compound & symmetry & functional & reflectance (450 nm) [%] \\
\hline
La4PdIn & F-43m & ML-DFT (r2SCAN) & 57 \\
V4Ga3Fe3MoW & C2/m & ML-DFT (r2SCAN) & 55 \\